Machine-learning estimates, not calculations

Compound & Theory & Remark & Work per unit area to separate the interface into two free surfaces [J m-2] \\
\hline
Th2N2Te (101) with a LaCuO2 (11-20) overlayer & ML-estimated r2SCAN+rVV10 & - & 1 \\
monoclinic alumina (100) with a hafnium nitride (100) overlayer & ML-estimated r2SCAN+rVV10 & this method failed a lab check: work of separation & 0.8 \\
tungsten disulfide (0001) with a Pd7Se4 (110) overlayer & ML-estimated r2SCAN+rVV10 & this method failed a lab check: work of separation & 0.6 \\
FeNi3 (110) with a cobalt aluminide (100) overlayer & ML-estimated r2SCAN+rVV10 & - & 5 \\
Ni3Sn4 (001) with a lutetium monosulfide (100) overlayer & ML-estimated r2SCAN+rVV10 & - & 1.6 \\
Im-3m Ta(110) on I41/a SrZnF4(101) & ML-estimated r2SCAN+rVV10 & this method failed a lab check: work of separation & 1.8 \\
lead selenide (100) with a Sc3InN (110) overlayer & ML-estimated r2SCAN+rVV10 & this method failed a lab check: work of separation & 1.6 \\
Pmmn Ag3Sn(100) on Fm-3m MgO(100) & ML-estimated r2SCAN+rVV10 & this method failed a lab check: work of separation & 0.6 \\
strontium fluoride (111) with a platinum silicide (100) overlayer & ML-estimated r2SCAN+rVV10 & this method failed a lab check: work of separation & 0.7 \\
Pbcn Mo2C(010) on P21/m HfS3(001) & ML-estimated r2SCAN+rVV10 & this method failed a lab check: work of separation & 2 \\
ZnPtF6 (12-32) with a cesium auride (110) overlayer & ML-estimated r2SCAN+rVV10 & - & 1.1 \\
Pbcn W2C(101) on P63mc CdS(10-10) & ML-estimated r2SCAN+rVV10 & this method failed a lab check: work of separation & 2.3 \\
gallium antimonide (110) with an iridium (110) overlayer & ML-estimated r2SCAN+rVV10 & this method failed a lab check: work of separation & 3.2 \\
silver aluminum telluride (110) with a zinc (0001) overlayer & ML-estimated r2SCAN+rVV10 & this method failed a lab check: work of separation & 0.6 \\
P4/mmm FePt(001) on I4/mmm Sr3Ti2O7(001) & ML-estimated r2SCAN+rVV10 & this method failed a lab check: work of separation & 0.8 \\
Sr2PdO3 (001) with a Ti5Se4 (100) overlayer & ML-estimated r2SCAN+rVV10 & this method failed a lab check: work of separation & 0.3 \\